Output of a DFT surrogate for known or invented materials (not calculations).

[ML-r²SCAN+U and PBEsol+U] Mo3Al2LiO8 (No. 166): static dielectric constant κ = 10.0
[ML-r2SCAN] Hg3TeO6 (No. 11): static dielectric constant κ = 14.5
[ML-r²SCAN+U and HSE06] InAcSrO4 (No. 107): static dielectric constant κ = 30.5
[ML-r²SCANh] AgScS2 (No. 109): static dielectric constant κ = 25.3